{"compound": "TaZnSn", "space_group": "P-62m, No. 189", "method": "ML-r²SCAN", "max. plasma freq. [eV]": 3.7}
{"compound": "Ni2Bi3Te", "space_group": "C2/m, No. 12", "method": "ML-r²SCAN", "max. plasma freq. [eV]": 3.9}
{"compound": "Ti3Mn4Al", "space_group": "P4/mmm", "method": "ML-r²SCAN", "max. plasma freq. [eV]": 4.5}
{"compound": "YHfTi4Si2", "space_group": "Fmmm, No. 69", "method": "ML-r²SCAN", "max. plasma freq. [eV]": 2.6}